Machine-learning estimates, not calculations

C (Fd-3m), S–Ba complex (S_C–Ba_C) | ML-DFT-HSE06 (remark: shallow levels aren't counted) | transition level above valence band (+1/0): 1.79 eV
wurtzite GaN, vacancy–In complex (V_N–In_Ga) | ML-DFT-HSE06 (remark: shallow levels aren't counted) | transition level above valence band (0/-1): 3.19 eV
HfZrO4 (Pc), Si–C complex (Si_Hf–C_Hf), ordered arrangement of the alloy atoms | ML-DFT-HSE06 (remark: shallow levels aren't counted) | transition level above valence band (-5/-6): 5.5 eV
sinoite (Si2N2O), Y–Ge complex (Y_Si–Ge_Si) | ML-estimated DFT-HSE06 (remark: shallow levels aren't counted) | transition level above valence band (0/-1): 1.41 eV
2H-MoS2 (P63/mmc), N on S's site next to Si on Mo's site | ML-estimated DFT-HSE06 (remark: shallow levels aren't counted) | transition level above valence band (-1/-2): 0.92 eV
hexagonal La2O3 (P-3m1), Mn–Ga complex (Mn_i–Ga_O) | ML-predicted DFT-HSE06 (remark: shallow levels aren't counted) | transition level above valence band (+2/+1): 2.84 eV
monoclinic HfO2, Li–vacancy complex (Li_i–V_O) | estimated DFT-HSE06 (remark: shallow levels aren't counted) | transition level above valence band (+3/+1): 3.4 eV
InGaZnO4 (P2/m), Be on Zn's site next to W on Zn's site, an ordered alloy | estimated DFT-HSE06 (remark: shallow levels aren't counted) | transition level above valence band (+3/+2): 2.15 eV